Neither calculated nor measured, every value below is a machine-learned model's estimate of what the named method would find. Some random noise has been added.

With the ML-hybrid DFT (HSE06) functional, the binding energy (positive if they attract) (between neutral defects) for a pair made of Pt in an interstitial position and substitutional Br on the O site in quartz (SiO₂) (No. 154) works out to about 1.6 eV.
The ML-hybrid DFT (HSE06) binding energy (neutral defects, energy released on pairing) for an Al–Sb defect pair (Alᵢ–Sb_{N}) in 2H-AlN is 0.48 eV.
ML-hybrid DFT (HSE06) binding energy E_b (neutral defects, energy cost of separating the pair) for a niobium–gallium defect pair (Nbᵢ–Ga(Sn)) in tetragonal tin monoxide: 1.74 eV.
The association energy (neutral defects, positive means attraction) for the Au_Hf-Ga_Zr associate in HZO (#7, ordered arrangement of the alloy atoms), according to ML-hybrid DFT (HSE06), is about 0.0 eV.
ML-hybrid DFT (HSE06) puts the binding energy for neutral defects (positive if bound) for a complex of Fe at the Sr position and Li at the Sr position in antiferrodistortive TiSrO3 at about 2.9 eV.
ML-hybrid DFT (HSE06) binding energy (positive if they attract) (between neutral defects) for S on O's site next to interstitial Mo in ZrSiO4 (I41/amd): 0.4 eV.
The binding energy E$_b$ (neutral pair from neutral constituents, > 0 is attractive) obtained with ML-hybrid DFT (HSE06) for Ni incorporated on the B sublattice adjacent to Zn incorporated on the B sublattice in boron nitride (F-43m, no. 216) is 0.4 eV.
With the ML-hybrid DFT (HSE06) functional, the binding energy (positive if they attract) (between neutral defects) for the Ru-vacancy pair (Ru_i–V_O) in quartz-type GeO2 works out to 2.7 eV.
The binding energy (positive if they attract) (between neutral defects) that ML-hybrid DFT (HSE06) assigns to the Li-Ta pair (Li_Al–Ta_i) in rhombohedral lanthanum aluminate (R-3c) is 9.1 eV.
Estimated complex binding energy for neutral defects (positive = bound) for a Ni–Sb defect pair (Ni_B–Sb_N) in hexagonal BN (ML-hybrid DFT (HSE06)): 3.7 eV.
